Formula, Symmetry, System, Functional, Remark, Result
GeGa2Br8, P4mm, -, ML-HSE, -, predicted VBM–CBM gap 3.94 eV
non-crystalline 25Al2O3–40HfO2–35ZrO2 (mol%), -, -, ML-r²SCAN+rVV10, a learned potential made the glass, Young's modulus 148 GPa
Cu(001) on NiSi(111) (MnP structure), -, -, ML-r²SCAN+rVV10, this method failed a lab check, ideal work of separation (W_sep) 3.15 J m⁻²
"orthorhombic Ni3B (010)/tetragonal SnF4 (001) interface, lattice match 2", -, -, ML-r²SCAN+rVV10 with HSE06 band edges, this method failed a lab check, n-type Schottky barrier height 0.08 eV
non-crystalline Ge10Sb3Te87, -, -, ML-HSE, a learned potential made the glass, predicted E_gap (excl. tail states) 1.16 eV
AlAs1−xPx (x = 0.1875)/InP interface on InP(001), -, -, ML-HSE06+SOC, this method failed a lab check, conduction band lineup (InP measured from AlAs0.8125P0.1875) -0.23 eV
AgBiTe2, I-42d, "neutral vacancy on the silver sublattice (V_Ag), silver chemical potential at its upper limit", ML-r²SCAN, -, energy of formation 0.31 eV
Te2P4Pt9Se24, C2/c, vacancy on the platinum sublattice (V_Pt), ML-r²SCAN with HSE06 band edges, further charges may be stable, (0/-1) charge transition level above the VBM 0.53 eV